GaSb/InAs0.625P0.375 on GaSb(001) by ML-HSE06 + spin-orbit coupling (remark: this method failed a lab check) → electron barrier from the first layer into the second -0.71 eV
a-Ga43N42Mo15 by ML-DFT-r2SCAN (remark: a learned potential made the glass) → formation energy -0.35 eV/atom
a-S68Ge17Si15 by ML-DFT-r2SCAN (remark: a learned potential made the glass) → static dielectric constant 5.28
Ir11Si5 (Pm-3m, #221), paired Ir-on-Si and Si-on-Ir antisites, charge: 0 by ML-DFT-r2SCAN → energy to exchange two nearby atoms 2.00 eV
AgHg2GaS4 (I-42m, #121), Al_{Ga} center by ML-DFT-HSE06 (remark: further charges may be stable) → transition level above valence band (+1/0) 0.01 eV
NaSbO3/CaTixGe1−xO3 (x = 0.75) interface, strained to NdGaO3 (001) by an ML model of a dielectric-dependent hybrid + spin-orbit coupling (remark: this method failed a lab check) → hole barrier from the first layer into the second -0.92 eV
stranskiite (CuZn2(AsO4)2), (1 0 0)-oriented surface, from the bulk band edges by ML-DFT-r2SCAN → ionization energy 7.45 eV
two-layer P4Fe2PdTe12 slab by ML-r2SCAN+rVV10 (remark: this method failed a lab check) → work of separation 0.334 J/m²
HgBeSe2 (Pna21, #33), Se_{Hg} center by ML-r2SCAN with HSE06 band edges (remark: further charges may be stable) → transition level above valence band (+1/0) 0.43 eV
Ti4CuNb2 (Cmcm, #63), (0 0 1)-oriented surface by ML-DFT-r2SCAN → work function 4.17 eV
Zn0.8125Mg0.1875S0.1875Te0.8125/In0.625Al0.375As0.75Sb0.25 interface, strained to InAs (110) by ML-HSE06 + spin-orbit coupling (remark: this method failed a lab check) → electron barrier from the first layer into the second -0.70 eV
La2W2O9 (P-1, #2), H_{i} center by ML-DD-RSH-CAM (remark: further charges may be stable) → transition level above valence band (+1/0) 4.42 eV